Predictions of a model fitted to DFT for known or invented materials.

At the ML-DFT (r2SCAN) level, Ba2Ga5Ge (space group Cmcm) shows an estimated band gap of 0.00 eV. At the ML-DFT (r2SCAN) level, CsYF4·2H2O (space group C2/c) shows a hole mass of 14.1 m_e. At the ML-DFT (r2SCAN) level, ScMg2Al6 (space group P6/mmm) shows a shear modulus of 39.7 GPa. At the ML-r2SCAN+rVV10 level, amorphous In-Al-Y-Zn-O (cation ratio In:Al:Y:Zn = 48:21:16:15) (remark: a learned potential made the glass) shows a formation energy of -2.39 eV/atom. According to ML-r2SCAN+rVV10, bilayer CoAsS3 (remark: this method failed a lab check) has a work of separation of 0.347 J/m². At the ML-DFT (r2SCAN) level, the (211) surface plane of NiIn2 (space group Fm-3m) shows a work function of 4.23 eV. According to ML-DFT (r2SCAN), Pb4HgF10 (space group R-3m) has a hole mass of 6.3 m_e. At the ML-HSE06 + SOC level, the interface of In0.0625Ga0.9375P with InP, strained to AlP (001) (remark: this method failed a lab check) shows an electron barrier from the first layer into the second of -0.47 eV. According to ML-r2SCAN+rVV10, Y6Hg3Te14Pd9Rh (space group Amm2) has an estimated band gap of 0.00 eV. At the ML-DFT (r2SCAN) level, amorphous W84Si16 (remark: a learned potential made the glass; the modulus is about 15% above a fully relaxed glass's) shows a Young's modulus of 232 GPa. According to ML-r2SCAN, quasi-harmonic to first order, Y5Sc4Mg (space group P2/m) has a mean linear thermal expansion at 300 K by r2SCAN of 10.7 10⁻⁶/K. According to ML-r2SCAN+rVV10, the (210) surface plane of TeN (space group Fm-3m) has a work function of 4.51 eV. According to ML-DFT (r2SCAN), AuSbTe4 (space group P63/mmc) has a plasma frequency of 4.38 eV. According to ML-r2SCAN with HSE06's shift, amorphous Ba-Ta-Y-O (cation ratio Ba:Ta:Y = 49:40:11) (remark: a learned potential made the glass; this method failed a lab check) has an estimated Tauc gap of 5.27 eV. At the ML-r2SCAN+rVV10 level, a neutral Ce vacancy in FrCeTe2 (space group R-3m) (at the Ce-rich extreme) shows a defect formation energy of 5.70 eV. At the ML-DFT (r2SCAN) level, the (10-1) surface plane of Ba5SrO6 (space group C2/m) (from the bulk band edges) shows an ionization potential of 3.32 eV. According to ML-DFT (r2SCAN), the (210) surface of Ba3Sc2Ge5 (space group Pnma) has a work function of 2.77 eV. According to ML-DFT (r2SCAN), LaPd4Au2 (space group I4/mmm) has a plasma frequency of 4.03 eV. According to ML-r2SCAN+rVV10, quasi-harmonic to first order, CuZnScTe3 (space group P-1) has a mean linear thermal expansion at 300 K by r2SCAN of 12.9 10⁻⁶/K. According to ML-DFT (r2SCAN), V2Au (space group C2/m) has a bulk modulus of 144 GPa. According to ML-r2SCAN+rVV10, C6H18I4P2Pb (space group P21/c) has a hole mass of 0.60 m_e. According to ML-DFT (r2SCAN), amorphous cobalt-hafnium-nickel (48 at.% Co, 31 at.% Hf and 21 at.% Ni) (remark: a learned potential made the glass) has a formation energy of -0.16 eV/atom. At the ML-DFT (r2SCAN) level, La3MnO6 (space group Cmc21) shows a mean linear thermal expansion at 300 K of 9.5 ppm/K. According to ML-r2SCAN+rVV10, Sr3Ga4SnTe4 (space group Cc) has a bulk modulus of 37.2 GPa.